At the ML-r²SCAN shifted to the HSE06 gap level, GdGe2KO6 (space group C2/c) shows a reciprocal dispersive power of 49.